* PbSnTe2 (R-3m), neutral tellurium vacancy defect (Vac_Te): ML-r2SCAN+rVV10 change in total supercell magnetisation on introducing a vacancy -0.001 Bohr magnetons
* Cs2Zn3S4 (Ibam), neutral sulfur vacancy defect (Vac_S): ML-r2SCAN change in total supercell magnetisation on introducing a vacancy 0.001 Bohr magnetons